Neural-network predictions

ML-r2SCAN run on Sc2CuS4 (Fd-3m, no. 227) finished: K0 = 83 GPa
ML-r2SCAN run on crystalline Nb3TiN4 on top of a-Al2O3, interfacial oxygen 2 nm⁻² (remark: a learned potential made the glass) finished: unrelaxed work of separation = 2.91 J m-2
ML-r2SCAN run on InMgCaBa (F-43m, no. 216) finished: plasma energy ħω_p = 3.85 eV
ML-r²SCAN+rVV10 with HSE06 band edges run on tetragonal zinc fluoride (100) on top of monoclinic zirconia(110) finished: valence band offset ΔEv (positive if lower in the substrate) = -1.75 eV
ML-r²SCAN+rVV10 with HSE06 band edges run on Fe(110) on TeO2(101) (paratellurite structure) finished: electron Schottky barrier = 1.82 eV
ML-r²SCAN+rVV10 run on tetragonal Sr4P2O(101) on an orthorhombic calcium titanate (100) substrate (remark: this method failed a lab check) finished: work of separation W_sep = 1.03 J m-2
ML-r2SCAN run on (110)-oriented Cs3Ba2W2O12As surface (P-1, no. 2), from the bulk band edges finished: VBM depth below vacuum = 5.19 eV
ML-r²SCAN+rVV10 run on 2L-CrGeS4 (remark: this method failed a lab check) finished: ideal work of separation = 0.312 J m-2
ML-r²SCAN, from the Fermi surface run on Hf9W4S (P63/mmc) finished: mean free-carrier plasma frequency ωpl = 1.80 eV
ML-r²SCAN+rVV10 run on CeLa3Cs3S8 (R-3m, no. 166) finished: effective mass (holes) = 1.91 m_e
ML-r²SCAN+rVV10 run on melt-quenched amorphous HfO2–Ta2O5–SiO2 (69.9 mol% HfO2, 22.7 mol% Ta2O5, 7.4 mol% SiO2) (remark: a learned potential made the glass) finished: energy of formation = -3.41 eV atom⁻¹
ML-r²SCAN+U run on RaMg3V2O10H2 (R-3m, no. 166) finished: estimated bandgap energy = 4.07 eV
ML-r2SCAN run on Y2SO2 (P-3m1, no. 164) finished: K0 = 127 GPa
ML-r2SCAN run on YSbO2S (P21/m), (100) surface finished: surface formation energy = 0.38 J m-2
ML-HSE06 run on Cu2SrGeSe4 (Ama2, no. 40) finished: estimated bandgap energy = 1.76 eV
ML-r2SCAN run on Mg5CsH11 (P21, no. 4), calculated at 300 K finished: phonon thermal conductivity of the isotopically pure crystal = 3.6 W/mK
ML-r2SCAN run on WV2Ba4O12 (R3m, no. 160) finished: static dielectric constant ε0 = 20.3
ML-r²SCAN with HSE06's shift run on melt-quenched amorphous Sn12In5Ge7Te76 (at.%) (remark: a learned potential made the glass; this method failed a lab check) finished: estimated Eg (Tauc) = 0.39 eV
ML-r²SCAN on a learned potential's paths run on Mo9Ge (P1, no. 1), migration of the Mo vacancy, path: the easiest finished: diffusion barrier = 1.38 eV
ML-HSE06 run on Al2Mg3S6 (R3, no. 146) finished: optical dielectric constant = 3.91
ML-r2SCAN run on TiPd9In2 (P4/mmm) finished: formation enthalpy = -0.55 eV atom⁻¹
ML-HSE06 run on MgGd2O4 (I4/mmm, no. 139) finished: effective mass (holes) = 1.46 m_e
ML-r2SCAN run on Ca (Im-3m, no. 229), dilute limit of Sc doping finished: enthalpy of dissolution of the solute from its elemental form = 0.87 eV
ML-r²SCAN+rVV10 run on (041)-oriented La4PSe3 surface (Cmmm, no. 65) finished: surface formation energy = 0.85 J m-2